Estimates, from a fitted model

# ML-estimated fundamental gap [eV]; ML-estimated energy of formation [eV/atom]; ML-estimated ε_0
Ru<sub>0.75</sub>Ti<sub>0.25</sub>S<sub>1.95</sub> (Pa-3, cubic): 0.68 -0.79 20.3
Sc<sub>0.1</sub>Cd<sub>0.73</sub>Sb<sub>0.27</sub>Te<sub>0.9</sub>: 1.02 -0.47 17.5
K<sub>2</sub>Mo<sub>0.98</sub>Sb<sub>0.02</sub>O<sub>4</sub>: 4.57 -2.2 6.4
Na2EuGeS4: 2.55 -1.4 10.1
RbLiTiO<sub>3</sub>: 4.17 -2.8 12.5
Li<sub>1.3</sub>K<sub>0.7</sub>TiTeO<sub>6</sub>: 3.49 -2.2 18.7
La<sub>14</sub>MoO<sub>24</sub>: 3.85 -3.6 24.0
BaHgSiS<sub>4</sub>: 3.36 -1.2 12.2
Ca2P3Br: 1.74 -1.3 13.1
Zn<sub>3</sub>GeSe<sub>5</sub>: 2.14 -0.67 10.2
GeTl<sub>2</sub>S<sub>3</sub>: 2.09 -0.44 20.6
CsFe<sub>0.2</sub>Mn<sub>0.8</sub>P: 0.66 -0.59 13.3
Ca3Ni2Si2.4C0.6O12: 4.15 -2.7 9.4
Rh<sub>0.4</sub>Pt<sub>0.6</sub>AlB<sub>14</sub>: 1.58 -0.14 14.4
SrCdGe<sub>0.02</sub>Si<sub>0.98</sub>S<sub>4</sub>: 3.60 -1.3 10.1
Mn2SiS3.8Se0.2: 2.78 -1.0 11.0
Sr0.95Ba0.05Se: 3.85 -2.3 9.6
GaSb<sub>0.57</sub>As<sub>0.43</sub>: 0.75 -0.29 14.9
Cu<sub>0.45</sub>Ag<sub>0.5</sub>In<sub>0.3</sub>Al<sub>0.7</sub>Te<sub>2</sub> (I-42d, tetragonal): 1.62 -0.40 10.0
Sr<sub>0.6</sub>Ca<sub>1.4</sub>MgWO<sub>6</sub>: 3.60 -3.0 17.1
Y<sub>2</sub>ScRhO<sub>6</sub>: 2.42 -3.2 16.5
K<sub>2</sub>Ga<sub>2</sub>Se<sub>5</sub>: 2.16 -1.0 9.2
SnBaS<sub>3</sub>: 1.69 -1.4 16.4
Zn<sub>0.94</sub>In<sub>0.06</sub>Se: 2.56 -0.8 9.3